Estimates, from a fitted model

# ML-estimated enthalpy of formation [eV/atom]; ML-estimated thermal conductivity λ [W/(cm K)]; ML-estimated volume per atom [Å³]
WEr$_{2}$O$_{6}$ (C2/c, no. 15): -3.3 0.0280 12.30
CoIn$_{2}$F$_{9}$: -2.5 0.0263 13.48
Bi$_{2}$La: -0.8 0.119 32.0
Sb$_{2}$O: -0.70 0.0247 22.1
ErNaK$_{2}$Cl$_{6}$: -2.4 0.0112 28.2
TaCu$_{3}$Se$_{2}$: -0.40 0.0441 16.73
CdSi$_{2}$O$_{4}$ (I4$_{1}$/amd, no. 141): -2.6 0.0351 12.27
CeBrO: -3.3 0.0246 21.3
KCoSe$_{2}$O$_{8}$: -1.1 0.0250 14.42
NiCo$_{2}$: -0.03 1.31 10.99
SnCo$_{2}$Ca: -0.24 0.149 17.88
SeO4: -0.20 0.0330 16.18
Ni$_{2}$Li: -0.06 0.50 11.95
MgCrI3Br2: -1.0 0.0090 32.0
Gd14WO24: -3.7 0.0279 14.83
Ge2TeCl2: -0.56 0.0086 27.4